Provenance: each value below was estimated by a machine-learned model emulating the named method, and none was calculated or measured. Some random noise has been added.

In the estimated r2SCAN description of the Cr(110)/HfO2(111) (baddeleyite structure) stack with 12.3 atoms/nm² of Mn between the layers (remark: not checked against measurements), the relaxed film-substrate work of separation is about 2.0 J/m2.
The film-substrate work of separation (including relaxation, with the impurity remaining on the surface where it is more stable) obtained with estimated r2SCAN+rVV10 for Au(001)/MgO(001) (rock salt structure) with Cl at a dose of 8.8e14 cm^-2 between film and substrate (remark: this method failed a lab check: a work of adhesion's change between two substrates) is 1.10 J/m2.
The estimated r2SCAN value of the interfacial work of separation for a film of Pd(001) on cubic perovskite-type SrMoO3(110) with a sheet density of 1.2e15 O atoms per cm² at the interface (remark: not checked against measurements) is 1.6 J/m2.
For Au(001) on rhombohedral MoB2-type MoB2(10-14) with F at an areal density of 7.1 nm^-2 between them (remark: not checked against measurements), the estimated r2SCAN work of separation is about 0.3 J/m2.
As for a layer of Pt(111) on a substrate of rutile-type SnO2(101) with O impurities at 1.2e15 cm⁻² sandwiched between them (remark: this method failed a lab check: a work of adhesion's change between two substrates), the relaxed work of adhesion with estimated r2SCAN+rVV10 comes out at about 0.3 J/m2.
Checked the estimated r2SCAN relaxed work of separation (impurity left on the energetically preferred surface) for the interface between Bi(0001) and ZrO2(101) (tetragonal zirconia structure) containing an amount of Cl equivalent to 1.86 ML (remark: not checked against measurements) and got about 0.2 J/m2.
Modelling an interface holding P impurities at 1.3e15 cm⁻² between Nb(110) and Si-ended X1 oxyorthosilicate-type La2SiO5(010) (remark: not checked against measurements) with estimated r2SCAN, one finds that the work of separation is 0.3 J/m².
Note that the estimated r2SCAN film-substrate work of separation (including relaxation, with the impurity remaining on the surface where it is more stable) for the Cr(110)-on-Zr-ended orthorhombic perovskite-type SrZrO3(101) interface carrying S impurities at 6.0e14 cm⁻² (remark: not checked against measurements) is 0.2 J/m2.
The predicted work of adhesion (energy per area to part the interface into relaxed surfaces, leaving the impurity where the energy is lower) for CuPd(110) on SiO2(111) (α-cristobalite structure) with a sheet density of 4.8e14 Cl atoms per cm² trapped beneath the film (remark: this method failed a lab check: a work of adhesion's change between two substrates), using estimated r2SCAN+rVV10, is 0.8 J/m².
The estimated r2SCAN data give the interfacial work of separation (both surfaces relaxed, impurity retained by the one that binds it more strongly) for Ta(110) deposited over N at 1/3 monolayer coverage on orthorhombic perovskite-type YAlO3(100) (remark: not checked against measurements) as about 1.6 J/m².
Using estimated r2SCAN+rVV10, we find that the relaxed film-substrate work of separation for the Pd(001)/baddeleyite-type ZrO2(-111) boundary decorated with B at an areal density of 13.5 nm^-2 (remark: this method failed a lab check: a work of adhesion's change between two substrates) is 1.41 J/m2.
For a layer of In(101) on a substrate of Al-ended aluminium diboride-type AlB2(0001) with F at an areal density of 12.9 nm^-2 sandwiched between them (remark: not checked against measurements), estimated r2SCAN gives the interfacial work of separation as 0.6 J/m².
According to estimated r2SCAN+rVV10, the relaxed interfacial work of separation for Cu(111) deposited over 11.5 Zr atoms per square nanometre on Ta-ended tungsten carbide-type TaN(0001) (remark: this method has passed no lab check, and failed one on pairs that react) equals 3.2 J/m².
We report the estimated r2SCAN work of separation (relaxed separated slabs minus the joined interface, per unit area, with the impurity on its preferred side) for the interface between Cr(110) and VN(110) (rock salt structure) containing 11.3 atoms/nm² of Mn (remark: not checked against measurements) as 4.4 J/m².
